Compound & Symmetry & Method & Predicted least direct gap with spin-orbit coupling [eV] \\
\hline
Gd3Pt7CI17 & Pm & ML-r2SCAN+rVV10 & 0.96 \\